ML-r2SCAN gives Au6 Mg1 Zr7 (P-6m2) a bulk modulus B of 126 GPa.